Machine-learning estimates, not calculations

## I4/mcm W5Si3(100) on Fm-3m Pd(111)
surrogate r2SCAN+rVV10 results
work of separation: 4.01 J m-2

## P-3m1 PdTe2(0001) on F-43m GaAs(111)A
surrogate r2SCAN+rVV10 results
remark: this method failed a lab check: work of separation
work of separation: 0.66 J m-2

## TiIr3(110) (Pm-3m) deposited on CuGaS2(101) (I-42d)
surrogate r2SCAN+rVV10 results
remark: this method failed a lab check: work of separation
work of separation: 2.27 J m-2

## YMg(110) (Pm-3m) deposited on NiAl(110) (Pm-3m)
surrogate r2SCAN+rVV10 results
work of separation: 2.51 J m-2

## ScGe(001) (Cmcm) deposited on Ni3Si(100) (Pm-3m)
surrogate r2SCAN+rVV10 results
work of separation: 3.7 J m-2

## TmIn3(100) (Pm-3m) deposited on WC(10-10) (P-6m2)
surrogate r2SCAN+rVV10 results
work of separation: 3.1 J m-2

## P-6m2 TaN(10-10) on Im-3m W(110)
surrogate r2SCAN+rVV10 results
work of separation: 3.46 J m-2

## I4/m Ga2Te5(121) on I-42d AgGaS2(101)
surrogate r2SCAN+rVV10 results
work of separation: 0.65 J m-2

## Cu(001)/ZrN(110) (rock salt type)
surrogate r2SCAN+rVV10 results
remark: this method has passed no lab check, and failed one on pairs that react
work of separation: 2.8 J m-2

## YPt2(100) (Fd-3m) deposited on Cu2ZnSnS4(100) (I-4)
surrogate r2SCAN+rVV10 results
remark: this method failed a lab check: work of separation
work of separation: 2.99 J m-2

## LaNi2(110) (Fd-3m) deposited on HfO2(001) (P42/nmc)
surrogate r2SCAN+rVV10 results
remark: this method failed a lab check: work of separation
work of separation: 1.69 J m-2

## ScPdSb(100) (F-43m) deposited on AgInO2(01-12) (R-3m)
surrogate r2SCAN+rVV10 results
work of separation: 1.66 J m-2

## ZnCN2(110) (I-42d) deposited on NaCl(110) (Fm-3m)
surrogate r2SCAN+rVV10 results
work of separation: 0.47 J m-2

## SrSe(100) (Fm-3m) deposited on CsCl(110) (Pm-3m)
surrogate r2SCAN+rVV10 results
work of separation: 0.28 J m-2

## Pd(001)/LaB6(111) (calcium hexaboride type)
surrogate r2SCAN+rVV10 results
remark: this method has passed no lab check, and failed one on pairs that react
work of separation: 2.87 J m-2

## W(110)/BaSO4(100) (baryte type)
surrogate r2SCAN+rVV10 results
remark: this method failed a lab check: a work of adhesion's change between two substrates
work of separation: 0.74 J m-2